| compound | symmetry | method | result |
|---|---|---|---|
| ZnBeAlPN₄ | P2₁/c | ML-HSE | clamped-ion dielectric permittivity ε(∞) 4.3 |
| Zr2TiN4 | Fd-3m | ML-r²SCAN | hole eff. mass 0.6 m_0 |
| SiTeO | P21/c | ML-r2SCAN+rVV10 | isotopically pure average lattice thermal conductivity at room temperature (r2SCAN, BTE) 2.4 W m-1 K-1 |
| Sr₂Ca₃Pd₄ | P2₁/c | ML-r²SCAN | plasma frequency 2.4 eV |